All values below are estimates from a machine-learned model of what the named method would give, not calculations or measurements. Some random noise has been added.

What does ML-r2SCAN give for the segregation energy (energy change on moving the dopant from inside the semiconductor to its most stable interface site) of Al on the Si sublattice in the interfacial region of HfRh3/Si(111) (remark: an idealized interface)? about -1.13 eV.
Within the ML-HSE06 approximation, the trapping energy (energy released when the neutral cluster binds one more neutral interstitial) for the complex formed when interstitial Mo joins a cluster of four Bi substituted next to a vacancy in germanium takes the value 0.7 eV.
For the first-neighbour pair formed by Ca occupying one Si site and Sn substituting for Si in SiGe, ordered as zinc blende (the real alloy is random) (remark: all defects neutral), the ML-HSE06 defect-defect binding energy is 0.3 eV.
Using ML-r2SCAN, we find that the work of separation after relaxation for CaO(110) (rock salt structure) covered first with an amount of C equivalent to 0.85 ML and then with Pd(111) (remark: not checked against measurements) is 1.6 J/m2.
We consider Mg on the B sublattice adjacent to substitutional Ru on the B site in BAs (F-43m), for which the ML-HSE06 binding energy (neutral pair relative to its separate neutral parts, positive if bound) is 0.40 eV.
With exchange and correlation described by ML-HSE06, the total neutral-cluster binding energy for the vacancy-centred Be3AlV cluster in Ge is about 2.0 eV.
At the ML-r2SCAN level, the impurity-modified work of separation for Ag(001) on ζ-Fe2N-type Mo2C(111) with 3.1e14 H atoms per square centimetre where the two meet (remark: not checked against measurements) is 2.2 J/m2.
For the pair binding energy (energy of the isolated neutral defects minus that of the neutral pair) of Sb on the Ge sublattice with Ta substituting for Ge as its nearest neighbour in SiGe, ordered as zinc blende (the real alloy is random), ML-HSE06 yields about 0.6 eV.
The energy of segregation (dopant at the optimal interface site minus dopant in the semiconductor) obtained with ML-r2SCAN for the Sb-on-Si substitution where amorphous Mg0.8Al0.2O1.1 meets Si(001) (remark: an idealized interface; a learned potential made the glass) is -0.08 eV.
For reference, the ML-r2SCAN interface segregation energy (lowest-energy interface site minus semiconductor bulk site) for one Li atom in an interstitial position at the Si(110) face beneath a layer of Ni2Ga3 (remark: an idealized interface) is about -0.9 eV.
Checked the ML-r2SCAN bulk-to-interface segregation energy for an interstitial Li atom at the interface of GdSi on SiGe(110) (remark: an idealized interface) and got -0.3 eV.
The ML-HSE06 number for the complex binding energy (sum of the two neutral formation energies minus that of the neutral pair) of Zr substituting for Ge immediately neighbouring the Sb_Ge substitutional defect in SiGe, ordered as zinc blende (the real alloy is random) is about 0.84 eV.
